ML-r2SCAN+rVV10 gives the neutral nitrogen vacancy in rhombohedral Zr$_2$YLiN$_4$ (space group R$\bar{3}$m) (N-rich growth conditions) a formation energy of 3.5 eV. ML-r²SCAN predicts that a neutral Ir vacancy in Ir13Ga12P16 (space group Pm-3m) (Ir-rich) has a formation energy of -0.2 eV. ML-r²SCAN gives the neutral scandium vacancy in tetragonal IrRuScSi$_2$ (space group I$\bar{4}$m2) (Sc-rich growth conditions) a formation energy of 4.2 eV. ML-r²SCAN gives the neutral arsenic vacancy in hexagonal Al$_4$Li$_3$Na$_9$As$_8$ (space group P6$_3$22) (As-rich growth conditions) a formation energy of 3.5 eV. ML-r²SCAN predicts that the neutral selenium vacancy in tetragonal Mg$_5$TeSe$_4$ (space group I$\bar{4}$m2) (Se-rich growth conditions) has a formation energy of 4.5 eV. ML-r²SCAN gives the neutral iron vacancy in hexagonal FeCo$_3$Si$_4$Ir$_6$ (space group P6$_3$/mmc) (Fe-rich growth conditions) a formation energy of 0.9 eV. ML-r²SCAN gives the neutral mercury vacancy in tetragonal HgCu$_2$O$_4$ (space group I4$_1$/a) (Hg-rich growth conditions) a formation energy of 4.4 eV. ML-r²SCAN gives the neutral rhodium vacancy in orthorhombic Rh$_2$BaO$_4$ (space group Pnma) (Rh-rich growth conditions) a formation energy of 2.0 eV. ML-r2SCAN+D4 gives a neutral vacancy on the sulfur sublattice (V$_{\mathrm{S}}$) in Cu1 S3 Tb4 (space group R-3m) (under sulfur-rich conditions) a formation energy of 4.9 eV. ML-r²SCAN predicts that the neutral chromium vacancy in triclinic CrBaO$_4$ (space group P$\bar{1}$) (Cr-rich growth conditions) has a formation energy of 10.1 eV. ML-r²SCAN predicts that a neutral Np vacancy in Np2Ru3Si (space group R-3m) (Np-rich) has a formation energy of 2.6 eV. ML-r2SCAN+rVV10 gives a neutral Te vacancy in Cu3WTe4 (space group P-43m) (Te-rich) a formation energy of 2.9 eV. ML-r²SCAN predicts that the neutral nitrogen vacancy in orthorhombic Al$_2$Sr$_5$Si$_2$N$_8$ (space group Pbcn) (N-rich growth conditions) has a formation energy of 4.3 eV. ML-r2SCAN+rVV10 predicts that the neutral oxygen vacancy in tetragonal Na$_5$Fe$_4$V$_5$O$_{24}$Se (space group I$\bar{4}$c2) (O-rich growth conditions) has a formation energy of 1.2 eV. ML-r²SCAN predicts that the neutral rhodium vacancy in tetragonal Rh$_2$YB$_2$C (space group I4/mmm) (Rh-rich growth conditions) has a formation energy of 2.1 eV. ML-r2SCAN+rVV10 gives a neutral N vacancy in Y2CrN3 (space group Immm) (N-rich) a formation energy of 1.6 eV.